| formula | theory | remark | ΦBn [eV] |
|---|---|---|---|
| interface between ZrNi2Ga and InGaP2(001) | ML-r2SCAN with HSE06 band edges | this method failed a lab check | 0.66 |
| interface between ScB2 and ZnTe(001) | ML-r2SCAN with HSE06 band edges | this method failed a lab check | 0.95 |